Estimates from a network trained on simulations for real and hypothetical materials (not calculations)

1. Sr$_{0.5}$Pb$_{0.5}$SnO$_{3}$/LaLuO$_{3}$ heterojunction (substrate: Ba$_{0.5}$Pb$_{0.5}$TiO$_{3}$(001)): an ML model of a dielectric-dependent hybrid with spin–orbit coupling (remark: this method failed a lab check) conduction-band edge of LaLuO$_{3}$ above that of Sr$_{0.5}$Pb$_{0.5}$SnO$_{3}$ 3.29 eV
2. 2L-MnSe$_{2}$: ML-r2SCAN+rVV10 (remark: this method failed a lab check) separation energy per unit area 0.316 J/m2
3. triclinic Fe$_{3}$Al$_{2}$Si$_{3}$(001) with an orthorhombic NiGe(101) overlayer: ML-r2SCAN+rVV10 with HSE06 band edges (remark: this method failed a lab check) E$_{c}$ − E$_{F}$ at the interface 0.82 eV
4. amorphous Ta63Al22Y15 oxide: ML-r²SCAN (remark: a learned potential made the glass) dielectric constant κ (static) 15.9
5. Sc$_{3}$Zr$_{7}$W$_{2}$N$_{12}$ [C2/m], (40$\bar{3}$) surface plane: ML-r²SCAN workfunction 2.41 eV
6. Ag$_{2}$PdRuF$_{8}$ [P$\bar{1}$], (110) surface plane, from the bulk band edges: ML-HSE ionisation energy 7.48 eV
7. PtSn2 on AlAs(110): ML-r²SCAN interface energy per unit area 0.85 J/m2
8. Mg3Sc2O5Se [P4/mmm]: ML-HSE ε$_{∞}$ 4.27
9. Cd2SnO4 [Pbam], Cd migration by the vacancy mechanism, charge: 2, path: the easiest: ML-r2SCAN on a learned potential's paths activation energy for migration 0.66 eV
10. Y$_{2}$Au$_{7}$Al$_{12}$ [P$\bar{3}$]: ML-r²SCAN ħω_p 4.12 eV
11. Ti8Be6Ni15Rh2 [Im-3m]: ML-r²SCAN elastic shear modulus 77 GPa
12. amorphous Hf64Al26Zn10 oxynitride with 15% N: ML-r²SCAN (remark: a learned potential made the glass) dielectric constant κ (static) 17.6